These calculated values have been blurred a little, so none is exact

Titanium on the hafnium site complexed with silicon on the hafnium site in polar orthorhombic hafnia (No. 29) was studied in approximate HSE, where its transition level above valence band (0/-1) equals 4.04 eV.